| Formula | Space group | Theory | Highest phonon frequency [cm-1] |
|---|---|---|---|
| Mg<sub>2</sub>TaN<sub>3</sub> | No. 36 | ML-DFT (r2SCAN) | 876 |
| La<sub>10</sub>MgTi<sub>7</sub>O<sub>30</sub> | No. 143 | ML-DFT (r2SCAN) | 809 |